Estimated by a model fitted to DFT

{"formula": "HfO2", "sg": "Pca21", "case": "Co migration by the interstitial mechanism, polar orthorhombic, charge +1", "xc": "ML-estimated r2SCAN meta-GGA", "migration barrier [eV]": 2.19}